{"compound": "Eu3RbCs2Sb3", "space_group": "P2, No. 3", "method": "ML-r2SCAN+rVV10", "formation energy [eV per atom]": -0.9}
{"compound": "VPd3 contact on Si(111)", "method": "ML-r²SCAN", "interface energy [J m-2]": -1.0}
{"compound": "Pa-3 PdAs2(110) on Pm-3m KTaO3(100)", "method": "ML-r2SCAN+rVV10 with HSE06 band edges", "remark": "this method failed a lab check", "electron Schottky barrier [eV]": 0.3}
{"compound": "Sn4Zr3TiO12", "space_group": "Cm", "method": "ML-r²SCAN", "average electron effective mass [mₑ]": 2.1}
{"compound": "LiP7", "space_group": "I41/acd, No. 142", "method": "ML-r²SCAN", "predicted bandgap [eV]": 1.9}
{"compound": "Pd(001) on Zr-ended CaZrO3(010) (orthorhombic perovskite structure)", "method": "ML-r2SCAN+rVV10", "remark": "this method failed a lab check", "interfacial work of separation [J m-2]": 1.5}
{"compound": "InGe2", "space_group": "P-3m1, No. 164", "method": "ML-r²SCAN", "formation energy [eV per atom]": 0.1}
{"compound": "monoclinic YNbO4(22-1) with a body-centered cubic Li(111) overlayer", "method": "ML-r2SCAN+rVV10 with HSE06 band edges", "remark": "this method failed a lab check", "electron Schottky barrier [eV]": 0.5}
{"compound": "Zn4LaSr2Si4", "space_group": "Cc, No. 9", "method": "ML-r²SCAN", "bare plasma frequency ωpl [eV]": 2.5}
{"compound": "CdCuNH2F3", "space_group": "P21, No. 4", "system": "(001) face", "method": "ML-r²SCAN", "E_vac − E_VBM [eV]": 5.6}
{"compound": "GaAsSb (Sb fraction 0.5)/MgSeTe (Te fraction 0.25) heterostructure, pseudomorphic on In0.625Ga0.375As0.4375P0.5625(110)", "method": "ML-HSE06 + spin-orbit coupling", "remark": "this method failed a lab check", "valence band offset (GaAs0.5Sb0.5 relative to MgSe0.75Te0.25) [eV]": 1.6}
{"compound": "Ba2Ag5Sn3", "space_group": "Ibam", "system": "(101) surface", "method": "ML-r2SCAN+rVV10", "specific surface energy [J m-2]": 0.8}